Surrogate-model predictions

- m-ZrO2, nearest-neighbor pair of La at a Zr site and In on the Zr site: estimated HSE06 (remark: shallow levels aren't counted) ε(+1/0) above the valence band maximum 0.41 eV
- wurtzite BeO [P63mc], Cu_i interstitial beside titanium at a beryllium site: ML-HSE06 binding energy (attraction positive) for Ti_Be(-2) + Cu_i(-1) → Ti_Be–Cu_i(-3) 1.31 eV
- hafnon (HfSiO4), vacancy of Si next to interstitial Fe: surrogate HSE06 neutral binding energy 7.18 eV
- 4H-SiC, B_Si-F_i complex: ML-predicted HSE06 (remark: shallow levels aren't counted) 0/-2 level relative to the VBM 2.16 eV
- diamond cubic Si [Fd-3m], Mo on Si's site next to Se on Si's site: ML-HSE06 binding energy (positive if they attract) (Mo_Si(0) + Se_Si(+1) → Mo_Si–Se_Si(+1)) 1.2 eV
- In0.5Ga0.5As, with In and Ga in alternate (001) planes (the real alloy is mostly random), Al on Ga's site next to Si on Ga's site: ML-estimated HSE06 binding energy, neutral complex from neutral partners -0.03 eV
- fluorite CeO2, single F atom replacing O and a single Te atom replacing O on neighbouring sites: ML-predicted HSE06 stabilization energy of the pair in F_O(+1) + Te_O(0) → F_O–Te_O(+1) 0.44 eV
- C [Fd-3m], complex of an extra, interstitial chlorine atom and a sodium atom at an interstitial site: ML-estimated HSE06 (remark: shallow levels aren't counted) ε(+2/+1) − E_V 1.57 eV
- alpha-Al2O3 [R-3c], nearest-neighbor pair of Se in place of one O atom and Ge substituting for Al: estimated HSE06 binding energy associated with Ge_Al(-3) + Se_O(0) → Ge_Al–Se_O(-3) 1.05 eV
- bulk 2H-MoS2, Na_Mo-O_S complex: ML-estimated HSE06 (remark: shallow levels aren't counted) -2/-3 level, VBM-referenced 1.06 eV
- B3 AlAs, Sr-on-Al substitution in the first coordination shell of Cu on the Al sublattice: ML-predicted HSE06 (remark: shallow levels aren't counted) energy of the -1/-2 transition above the valence band top 0.94 eV
- ZnTe, -2 state of Fe substituting Zn and migrating via a Zn vacancy, zinc-blende: ML-estimated r2SCAN kinetic barrier to long-range diffusion 1.27 eV
- rhombohedral LaAlO3, nearest-neighbor pair of an extra, interstitial Cl atom and a Hf atom occupying an Al site: ML-predicted HSE06 equilibrium binding energy at the conduction band's bottom 0.57 eV
- wurtzite GaN, Ga on N's site next to interstitial Fe: ML-predicted HSE06 stabilization energy of the pair in Ga_N(+2) + Fe_i(+1) → Ga_N–Fe_i(+3) 0.39 eV
- quartz-type GeO2, complex of a Mn_Ge substitution and W replacing a Ge atom: ML-estimated HSE06 (remark: shallow levels aren't counted) thermodynamic +1/0 level above the valence band 3.73 eV
- Hf0.5Zr0.5O2 in hafnia's polar orthorhombic form, with Hf and Zr in alternate (001) planes, Si occupying one Hf site and the Be_i defect side by side: surrogate HSE06 binding energy associated with Si_Hf(0) + Be_i(0) → Si_Hf–Be_i(0) 1.66 eV